Properties predicted by machine learning for possibly hypothetical materials (not simulated directly):

With ML-DFT (r2SCAN), we obtain for ordered Hf$_{0.5}$Zr$_{0.5}$Nb(100) surface (F-43m, no. 216) a work function Φ of 3.4 eV.
Calculations on NaTmZrSe4 (P2/c) with ML-r²SCAN+rVV10 yield a compression modulus of 37 GPa.
Calculations on Mg2ZnP2 (C2/m) with ML-DFT (r2SCAN) yield an effective mass of a hole (m*$_{h}$) of 0.5 m₀.
With ML-DFT (r2SCAN), we obtain for amorphous Pd80Zr20 (remark: a learned potential made the glass) a formation energy of -0.6 eV per atom.
With ML-DFT (LDA), we obtain for Ti$_{3}$GaN$_{2}$(10-10) surface (P6$_{3}$/mmc, no. 194) a work function Φ of 3.8 eV.
Calculations on BaCaYInSe$_{4}$ (P2/m, no. 10) with ML-DFT (r2SCAN) yield a compression modulus of 44 GPa.
Calculations on the cubic RbF(100)/tetragonal Cu$_{2}$ZnSiTe$_{4}$(001) heterojunction with ML-r²SCAN+rVV10 with HSE06 band edges yield a valence-band offset (RbF minus Cu$_{2}$ZnSiTe$_{4}$) of -4.4 eV.
Calculations on AgNiZnSnTe$_{4}$ (I-4, no. 82) with ML-HSE06+SOC yield an effective mass of a hole (m*$_{h}$) of 0.6 m₀.
With ML-r²SCAN on a learned potential's paths, we obtain for $\mathrm{Zn_{i}}$ migration in Sc$_{4}$MnZn (C2/c, no. 15) (path: the easiest) an E$_{mig}$ of 0.5 eV.
Calculations on chromium replacing niobium ($\mathrm{Cr_{Nb}}$) in wolframite-type indium niobate with ML-r²SCAN with HSE06 band edges (remark: further charges may be stable) yield a (+/0) defect level above the top of the valence band of 1.8 eV.
With ML-DFT (r2SCAN), we obtain for non-crystalline GeO$_{2}$/Ga$_{2}$O$_{3}$-doped SnO$_{2}$ (12.5 mol% GeO$_{2}$ and 4.2 mol% Ga$_{2}$O$_{3}$) (remark: a learned potential made the glass) a static dielectric constant of 14.
Calculations on Fm-3m TiC(100) on Pm-3m SrTiO3(110) with ML-r²SCAN+rVV10 with HSE06 band edges (remark: this method failed a lab check) yield an electron injection barrier of 0.2 eV.